Surrogate-model predictions

crystal	theory	remark	W$_{sep}$ [J/m2]
NbSb$_2$(10-1) (C2/m) with a PtCoO$_2$(0001) (R-3m) overlayer	ML-predicted r²SCAN+rVV10	-	3.53
CaPtO$_3$(110) (Cmcm) with a TiSi$_2$(010) (Cmcm) overlayer	ML-predicted r²SCAN+rVV10	this method failed a lab check: work of separation	4.07
W(110) (Im-3m) with a NbAs(103) (I4$_1$md) overlayer	ML-predicted r²SCAN+rVV10	-	3.63
ZrMo$_2$O$_8$(20-1) (C2/c) with a Cu$_2$MgSiSe$_4$(010) (Pmn2$_1$) overlayer	ML-predicted r²SCAN+rVV10	-	0.61
Fm-3m Al(111) on Pnnm OsP2(101)	ML-predicted r²SCAN+rVV10	this method failed a lab check: work of separation	2.44
SrMg$_2$Bi$_2$(0001) (P-3m1) with a C(0001) (P6$_3$/mmc) overlayer	ML-predicted r²SCAN+rVV10	this method failed a lab check: work of separation	0.26
GaSe(0001) (P-6m2) with a PrB$_6$(111) (Pm-3m) overlayer	ML-predicted r²SCAN+rVV10	this method failed a lab check: work of separation	0.3
Al$_2$O$_3$(100) (β-gallia type) covered by Na(110)	ML-predicted r²SCAN+rVV10	this method failed a lab check: a work of adhesion's change between two substrates	0.42
LuMg(111) (Pm-3m) with a Ti(10-11) (P6$_3$/mmc) overlayer	ML-predicted r²SCAN+rVV10	-	2.84
Ti-terminated 211 MAX-type Ti$_2$AlC(0001) covered by Os(0001)	ML-predicted r²SCAN+rVV10	this method has passed no lab check, and failed one on pairs that react	5.77
Fm-3m HgF2(111) on Fm-3m RbCl(100)	ML-predicted r²SCAN+rVV10	-	0.42
Sc$_4$C$_3$(110) (I-43d) with a TiSe$_2$(0001) (P-3m1) overlayer	ML-predicted r²SCAN+rVV10	this method failed a lab check: work of separation	2.37
HfO$_2$(100) (Pca2$_1$) with a Hf$_3$Te$_2$(001) (I4/mmm) overlayer	ML-predicted r²SCAN+rVV10	this method failed a lab check: work of separation	0.54
Ti$_6$O(0001) (P-31c) with a Pt(111) (Fm-3m) overlayer	ML-predicted r²SCAN+rVV10	-	6.52
Al-terminated γ-LiAlO2-type LiAlO$_2$(101) covered by Li(110)	ML-predicted r²SCAN+rVV10	this method failed a lab check: a work of adhesion's change between two substrates	1.98
NbN(10-10) (P-6m2) with a TiRu(111) (Pm-3m) overlayer	ML-predicted r²SCAN+rVV10	-	3.38
GeTe(100) (Fm-3m) with a SnO$_2$(110) (P4$_2$/mnm) overlayer	ML-predicted r²SCAN+rVV10	-	1.17
LaGaO$_3$(110) (Pnma) with an YScO$_3$(110) (Pnma) overlayer	ML-predicted r²SCAN+rVV10	-	3.38
MoSi$_2$(001) (I4/mmm) with a Cu$_3$Au(100) (Pm-3m) overlayer	ML-predicted r²SCAN+rVV10	-	3.67
P4/nmm ZrSiS(001) on Pnma SrGd2O4(001)	ML-predicted r²SCAN+rVV10	this method failed a lab check: work of separation	0.62
Fm-3m ZrB12(110) on Pbcn W2C(010)	ML-predicted r²SCAN+rVV10	-	4.69
P4/mmm FePt(001) on I4/mmm NbGa3(001)	ML-predicted r²SCAN+rVV10	-	5.11
Pm-3m VIr3(100) on Pnma CoB(110)	ML-predicted r²SCAN+rVV10	-	5.96
V(100) (Im-3m) with a HfSi$_2$(010) (Cmcm) overlayer	ML-predicted r²SCAN+rVV10	-	4.74
NbTe$_2$(10-1) (C2/m) with a Bi$_2$Ru$_2$O$_7$(100) (Fd-3m) overlayer	ML-predicted r²SCAN+rVV10	-	0.57
Fm-3m SrTe(100) on I4/mmm Ca4Sb2O(001)	ML-predicted r²SCAN+rVV10	-	0.9
Fm-3m PrH2(111) on Fm-3m Fe3Si(100)	ML-predicted r²SCAN+rVV10	-	2.41
ZnSnAs$_2$(101) (I-42d) with a CuInSe$_2$(101) (I-42d) overlayer	ML-predicted r²SCAN+rVV10	-	0.82
R-3m KHoS2(0001) on Fm-3m Rb2PtCl6(111)	ML-predicted r²SCAN+rVV10	-	0.39
LaGaO$_3$(100) (Pnma) with an InGaP$_2$(100) (P-4m2) [zincblende (110)] overlayer	ML-predicted r²SCAN+rVV10	-	1.43
TiS$_3$(101) (P2$_1$/m) with a Co$_2$Si(100) (Pnma) overlayer	ML-predicted r²SCAN+rVV10	this method failed a lab check: work of separation	2.84
YPt$_2$(110) (Fd-3m) with a ZrB$_{12}$(100) (Fm-3m) overlayer	ML-predicted r²SCAN+rVV10	-	3.43